Estimates from a network trained on simulations for materials that may not exist (not simulated directly).

Compound, Functional, Junction contact potential [eV]
Cmcm SrSn(010) on P63/mmc Nd(0001), ML-r²SCAN+rVV10, -1.3
LaS(100) grown on cubic TaN(100), ML-r²SCAN+rVV10, -1.1
"tetragonal MoO2(100) grown on NbAs2(001), lattice match 2", ML-r²SCAN+rVV10, 2.3
"TaIr3(110) grown on ZrGe2(021), lattice match 4", ML-r²SCAN+rVV10, -0.1